Task: estimate the ML-r2SCAN+rVV10 result for CuAsTeSe (space group C2/m).
Answer: bulk modulus 33.7 GPa

Q: What does ML-DFT-r2SCAN give for Mn₂₈Al₁₃Ge₇Ru₅Rh₁₄ (space group I4mm)?
A: The formation energy is -0.54 eV per atom.

Task: estimate the ML-DFT-r2SCAN result for a-Ge₀.₁₆Te₀.₄₆Se₀.₃₈ (remark: a learned potential made the glass).
Answer: static dielectric constant 17.6

Task: estimate the ML-DFT-r2SCAN result for the PdTe/H-terminated diamond(111) interface.
Answer: interface energy -0.41 J/m²